Surrogate-model predictions

formula	theory	remark	work of interfacial separation [J/m2]
MoN(11-20) on top of Ge2ON2(100)	estimated r2SCAN+rVV10	this method failed a lab check: work of separation	3.4
Pm-3n Nb3Sn(110) on Pnma GdGaO3(001)	estimated r2SCAN+rVV10	this method failed a lab check: work of separation	2.9
CaZrO3(001) on top of AgCuS(010)	estimated r2SCAN+rVV10	-	0.6
AuSn(10-10) on top of MgGeAs2(001)	estimated r2SCAN+rVV10	this method failed a lab check: work of separation	1.3
TiSi2(001) (Cmcm) on top of LaVO4(010)	estimated r2SCAN+rVV10	this method failed a lab check: work of separation	1.1
Ta2N(11-2-1) on top of Cu2GeTe3(121)	estimated r2SCAN+rVV10	-	2.7
MoB2(10-14) on top of MgSe(100)	estimated r2SCAN+rVV10	this method failed a lab check: work of separation	0.9
SiSe2(110) on top of AlAs(110)	estimated r2SCAN+rVV10	-	0.3
Bi(01-15) on top of hexagonal BN(0001)	estimated r2SCAN+rVV10	this method failed a lab check: work of separation	0.3
SrTiO3(100) on top of Al4C3(0001)	estimated r2SCAN+rVV10	-	1.8
WSe2(0001) on top of NdS2(100)	estimated r2SCAN+rVV10	-	0.4
Ti3AlN(100) on top of NiSi(011)	estimated r2SCAN+rVV10	-	2.9